Estimates from a network trained on simulations for known or invented materials:

We ran ML-r²SCAN on MgInNiB2Mo8 (No. 1) and found that its reflectance (450 nm) is 57 %.
We ran ML-r2SCAN+rVV10 on Mg4In5 (No. 65) and found that its volume is 23 Å³ per atom.
When Pd6ZnAs (P4/mmm) is calculated with ML-r²SCAN, the interband ε2 (5 eV) is 5.6.
When YZr2Rh2 (No. 139) is calculated with ML-r²SCAN, the lowest plasmon is 12 eV.
We ran ML-r2SCAN+rVV10 with HSE06 band edges on a film of orthorhombic ZrGe2 (010) on orthorhombic KCuO2 (110) (remark: this method failed a lab check) and found that its hole barrier is 2.6 eV.
When La2MoO5 (No. 87) is calculated with ML-r2SCAN+U, the magnetisation is 0.00 T.
When HfScMnFeO6 (C2/c) is calculated with ML-r2SCAN+U shifted to the HSE06 gap, the direct absorption at 589 nm is 0 per μm.
When C18H6S3 (P21) is calculated with ML-r2SCAN+rVV10, the gap slope with pressure is -135 meV/GPa.